Formula, Functional, Remark, Barrier height for electrons going from β-Al₀.₅In₀.₂₅Ga₁.₂₅O₃ to β-Al₂O₃ [eV]
"β-Al₀.₅In₀.₂₅Ga₁.₂₅O₃/β-Al₂O₃ interface, pseudomorphic on β-AlIn₀.₅Ga₀.₅O₃(001)", an ML model of a dielectric-dependent hybrid with spin–orbit coupling, this method failed a lab check, 1.55